# Learned estimates of DFT results for real and hypothetical materials

At the ML-r2SCAN+rVV10 level, amorphous Te20Se80 (remark: a learned potential made the glass) shows a Young's modulus E of 13.5 GPa. At the ML-r2SCAN level, a-Ca$_{0.63}$Ti$_{0.27}$Si$_{0.1}$ (remark: a learned potential made the glass; the modulus is about 15% above a fully relaxed glass's) shows a Young's modulus E of 25.9 GPa.